Estimates, from a fitted model

For each compound: ML-estimated band gap energy [eV]; ML-estimated Debye temperature [K]; ML-estimated enthalpy of formation [eV/atom]
B3O7RbZn2 = 4.7 367 -2.40
Tl0.26Cs0.74LiZrS3 = 2.1 241 -1.64
BiCeO8P2 = 3.3 396 -2.73
NbBr0.3I1.7O = 1.1 172 -1.47
Ba4Sb3S7.2Se0.8Cl = 1.9 211 -1.47
Cu2Ga4HfO10 = 2.6 482 -2.15
Na2Er2Ti3O10 = 3.4 533 -3.29
Se0.95S0.05 (P3221, #154) = 1.9 151 0.01